# Surrogate-model predictions for materials that may not exist (not simulated directly)

Calculations on Zr3W8SiO32 in C2, #5 with ML-r2SCANh yield a formation enthalpy of -2.61 eV/atom.
Calculations on (NO2)Ti2(PO4)F6 in I41md with ML-r2SCAN yield a formation enthalpy of -2.58 eV/atom.